Estimates for ideal, clean interfaces

Task: estimate the ML-predicted r2SCAN+rVV10 result for the KO (010)/CuGaSe2 (110) interface.
Answer: work of interfacial separation 0.4 J/m^2

Task: estimate the ML-predicted r2SCAN+rVV10 result for P6/mmm TiB2(0001) on Pm-3m Ba3SnO(110).
Answer: work of interfacial separation 1.6 J/m^2

Task: estimate the ML-predicted r2SCAN+rVV10 result for the CaAg (010)/Ti3AlC2 (0001) interface.
Answer: work of interfacial separation 2 J/m^2

Task: estimate the ML-predicted r2SCAN+rVV10 result for Imm2 Cu2GeTe3(010) on Fm-3m Rb2PtCl6(100) (remark: this method failed a lab check: work of separation).
Answer: work of interfacial separation 0.2 J/m^2